However they are worded, all statements below give machine-learned estimates of the named method's results, not calculations or measurements. Some random noise has been added.

For copper(111) bonded to magnesium diboride (10-11) with 8.9 Mn atoms per square nanometre in between (remark: not checked against measurements), the interfacial work of separation (both surfaces relaxed, impurity retained by the one that binds it more strongly) at the ML-r2SCAN meta-GGA level of theory is about 2.9 J/m^2.
We report the ML-r2SCAN meta-GGA work of separation for ruthenium aluminide (110) deposited over 5.5 atoms of O per square nanometre on bixbyite-type indium oxide (110) (remark: not checked against measurements) as 1.3 J/m^2.
The entry for the aluminum(111)/B-ended tantalum diboride (0001) boundary decorated with Mg at a coverage of 3/4 ML (remark: this method has passed no lab check, and failed one on pairs that react) records the ML-r2SCAN+rVV10 relaxed work of adhesion as 2.26 J/m^2.
The ML-r2SCAN meta-GGA relaxed work of separation (cost per unit area of detaching the film, with the impurity on the more favourable face) for the nickel(001)/lithium tantalate (11-20) junction incorporating an amount of F equivalent to 0.79 ML (remark: not checked against measurements) is 0.7 J/m^2.
The ML-r2SCAN+rVV10 number for the relaxed work of separation of molybdenum(110) on N-ended ditantalum nitride (11-21) with Cl at 1/3 monolayer coverage trapped beneath the film (remark: this method has passed no lab check, and failed one on pairs that react) is about 0.56 J/m^2.
For the gold(001)-on-PtCoO2(01-12) interface carrying a sheet density of 1.3e15 P atoms per cm² (remark: this method has passed no lab check, and failed one on pairs that react), we find the ML-r2SCAN+rVV10 relaxed work of separation (cost per unit area of detaching the film, with the impurity on the more favourable face) to be 1.7 J/m^2.
For a system consisting of an interface holding 3.8e14 atoms/cm² of Ti between silver(001) and palladium silicide (11-21) (remark: not checked against measurements), the ML-r2SCAN meta-GGA film-substrate work of separation (including relaxation, with the impurity remaining on the surface where it is more stable) is 2.4 J/m^2.
The ML-r2SCAN meta-GGA data give the impurity-modified work of separation for the chromium(110)/baddeleyite-type hafnium oxide (111) interface with 4.1e14 atoms/cm² of C (remark: not checked against measurements) as 1.16 J/m^2.
Turning to molybdenum(110) on tetragonal zirconia-type zirconia(101) with 7.3 F atoms per square nanometre between them (remark: not checked against measurements), the ML-r2SCAN meta-GGA relaxed separation work (lower of the values for leaving the impurity on the film or on the substrate) amounts to 1.40 J/m^2.
Turning to an overlayer of Al3Sc(111) on tantalum hemicarbide (0001) with 5.5 atoms/nm² of H at the buried interface (remark: this method has passed no lab check, and failed one on pairs that react), the ML-r2SCAN+rVV10 relaxed film-substrate work of separation amounts to 3.1 J/m^2.
Our ML-r2SCAN meta-GGA estimate of the work of separation (relaxed separated slabs minus the joined interface, per unit area, with the impurity on its preferred side) for an interface holding 10.6 atoms/nm² of S between ruthenium(0001) and bismuth oxychloride (001) (remark: not checked against measurements) is 0.09 J/m^2.
Estimated work of separation (relaxed separated slabs minus the joined interface, per unit area, with the impurity on its preferred side) for the silver(001)/tellurium dioxide (101) stack with H impurities at 4.6e14 cm⁻² between the layers (remark: not checked against measurements) (ML-r2SCAN meta-GGA): 0.05 J/m^2.
Applied to the gold(111)/vanadium carbide (001) interface after the addition of 4.7 atoms of Ti per square nanometre (remark: this method has passed no lab check, and failed one on pairs that react), ML-r2SCAN+rVV10 gives the relaxed separation work (lower of the values for leaving the impurity on the film or on the substrate) as about 2.35 J/m^2.
For a layer of silver(111) on a substrate of lanthanum oxybromide (001) with 4.7e14 Mn atoms per square centimetre sandwiched between them (remark: not checked against measurements), we find the ML-r2SCAN meta-GGA relaxed separation work to be about 0.3 J/m^2.
We report the ML-r2SCAN+rVV10 interfacial work of separation (both surfaces relaxed, impurity retained by the one that binds it more strongly) for the iridium(111)/ruthenium diboride (110) boundary decorated with P at a dose of 9.1e14 cm^-2 (remark: this method has passed no lab check, and failed one on pairs that react) as 2.0 J/m^2.
The table lists the ML-r2SCAN meta-GGA work of separation after relaxation for the Cu3Au(111)-on-strontium oxide (001) interface carrying 2.3 F atoms per square nanometre (remark: not checked against measurements) as about 0.4 J/m^2.
